| compound | space group | theory | result |
|---|---|---|---|
| tetragonal Nb5 Pd4 Sb4 | I4/m, no. 87 | ML-r2SCAN, quasi-harmonic to first order | mean linear thermal expansion at 300 K by r2SCAN 9.7 10⁻⁶/K |
| CaTi2O5 | Pbam | ML-r2SCAN, quasi-harmonic to first order | mean linear thermal expansion at 300 K by r2SCAN 8.8 10⁻⁶/K |
| orthorhombic N2 Re1 Y2 | Pnma, no. 62 | ML-r2SCAN, quasi-harmonic to first order | mean linear thermal expansion at 300 K by r2SCAN 6.9 10⁻⁶/K |
| TiVSnC | P63mc | ML-DFT (r2SCAN) | mean linear thermal expansion at 300 K 8.4 ppm/K |
| orthorhombic B1 Ge1 | Pnma, no. 62 | ML-r2SCAN, quasi-harmonic to first order | mean linear thermal expansion at 300 K by r2SCAN 6.1 10⁻⁶/K |
| hexagonal La5 P2 Sn2 | P-6m2, no. 187 | ML-r2SCAN+rVV10, quasi-harmonic to first order | mean linear thermal expansion at 300 K by r2SCAN 10.3 10⁻⁶/K |
| monoclinic Na1 O4 Rb2 V1 | P21/m, no. 11 | ML-r2SCAN+rVV10, quasi-harmonic to first order | mean linear thermal expansion at 300 K by r2SCAN 22.5 10⁻⁶/K |
| orthorhombic Mn1 Zn4 | Cmce, no. 64 | ML-r2SCAN, quasi-harmonic to first order | mean linear thermal expansion at 300 K by r2SCAN 21.1 10⁻⁶/K |
| GdTcC2 | Pnma | ML-r2SCAN, quasi-harmonic to first order | mean linear thermal expansion at 300 K by r2SCAN 6.5 10⁻⁶/K |
| orthorhombic B2 Fe2 Gd1 | Imm2, no. 44 | ML-r2SCAN, quasi-harmonic to first order | mean linear thermal expansion at 300 K by r2SCAN 7.4 10⁻⁶/K |
| orthorhombic Al5 Mn9 Si9 | Pnma, no. 62 | ML-r2SCAN, quasi-harmonic to first order | mean linear thermal expansion at 300 K by r2SCAN 11.0 10⁻⁶/K |
| monoclinic C3 La2 N6 | C2/m, no. 12 | ML-DFT (r2SCAN) | mean linear thermal expansion at 300 K 8.9 ppm/K |
| monoclinic Cu1 Ge1 Mg2 O15 Si2 Sn3 | C2/c, no. 15 | ML-r2SCAN, quasi-harmonic to first order | mean linear thermal expansion at 300 K by r2SCAN 5.1 10⁻⁶/K |
| K3Li3ZnO4 | Cmce | ML-r2SCAN, quasi-harmonic to first order | mean linear thermal expansion at 300 K by r2SCAN 22.3 10⁻⁶/K |
| tetragonal B1 Nb5 Ru4 | I4/mmm, no. 139 | ML-DFT (r2SCAN) | mean linear thermal expansion at 300 K 6.8 ppm/K |
| HfB12 | Fm-3m | ML-DFT (r2SCAN) | mean linear thermal expansion at 300 K 5.4 ppm/K |
| orthorhombic Ag2 Mg1 Se4 Si1 | Pmn21, no. 31 | ML-r2SCAN, quasi-harmonic to first order | mean linear thermal expansion at 300 K by r2SCAN 7.6 10⁻⁶/K |
| triclinic I9 V5 | P-1, no. 2 | ML-r2SCAN, quasi-harmonic to first order | mean linear thermal expansion at 300 K by r2SCAN 20.6 10⁻⁶/K |
| Ga32SbAs28N3 | P1 | ML-DFT (r2SCAN) | mean linear thermal expansion at 300 K 6.7 ppm/K |
| tetragonal Ca1 Na2 S4 U1 | I-4m2, no. 119 | ML-DFT (r2SCAN) | mean linear thermal expansion at 300 K 17.3 ppm/K |
| triclinic Pb1 Pd2 Sr2 Zn3 | P1, no. 1 | ML-r2SCAN, quasi-harmonic to first order | mean linear thermal expansion at 300 K by r2SCAN 17.9 10⁻⁶/K |
| V2CoGa | R-3m | ML-r2SCAN, quasi-harmonic to first order | mean linear thermal expansion at 300 K by r2SCAN 10.4 10⁻⁶/K |
| cubic C1 Fe3 Ga1 | Pm-3m, no. 221 | ML-r2SCAN, quasi-harmonic to first order | mean linear thermal expansion at 300 K by r2SCAN 12.4 10⁻⁶/K |
| triclinic Co2 F5 O1 | P1, no. 1 | ML-r2SCAN, quasi-harmonic to first order | mean linear thermal expansion at 300 K by r2SCAN 21.1 10⁻⁶/K |
| monoclinic Li4 N3 P1 | Cc, no. 9 | ML-r2SCAN, quasi-harmonic to first order | mean linear thermal expansion at 300 K by r2SCAN 17.2 10⁻⁶/K |
| ZnMnSeS | R3m | ML-DFT (r2SCAN) | mean linear thermal expansion at 300 K 5.9 ppm/K |
| Ge4Sb3As | P21 | ML-DFT (r2SCAN) | mean linear thermal expansion at 300 K 8.9 ppm/K |
| trigonal O1 Zr3 | P-31c, no. 163 | ML-DFT (r2SCAN) | mean linear thermal expansion at 300 K 7.2 ppm/K |
| ScThCo4B4 | P4/mmm | ML-r2SCAN, quasi-harmonic to first order | mean linear thermal expansion at 300 K by r2SCAN 7.3 10⁻⁶/K |
| rhombohedral Au2 Pt1 Sn3 | R-3c, no. 167 | ML-DFT (r2SCAN) | mean linear thermal expansion at 300 K 13.7 ppm/K |
| monoclinic O4 Pt1 V1 | P21/m, no. 11 | ML-DFT (r2SCAN) | mean linear thermal expansion at 300 K 4.7 ppm/K |
| rhombohedral Ce2 O6 Ti1 | R32, no. 155 | ML-DFT (r2SCAN) | mean linear thermal expansion at 300 K 9.3 ppm/K |